At the ML-r²SCAN level, LuSc8Bi7O24 [Pna21] shows a predicted band gap of 3.47 eV.

According to ML-r²SCAN, YMoAlC [R-3m] has a predicted band gap of 0.00 eV.

At the ML-rev-vdW-DF2 level, Ti7Sn8Se6S8 [P6_3/mmc] shows a predicted band gap of 0.00 eV.

At the ML-r²SCAN level, KCd9Si2As3P6 [C2] shows a predicted band gap of 0.68 eV.

According to ML-r2SCAN+U, CoNF6 [P-1] has a predicted band gap of 1.92 eV.

At the ML-r²SCAN level, Sr3Si9Bi2 [Immm] shows a predicted band gap of 0.00 eV.

At the ML-r2SCAN+U level, KScW3O8 [P63mc] shows a predicted band gap of 2.43 eV.

At the ML-r2SCAN+rVV10 level, Y3Sn2SbTe8 [C2/m] shows a predicted band gap of 0.98 eV.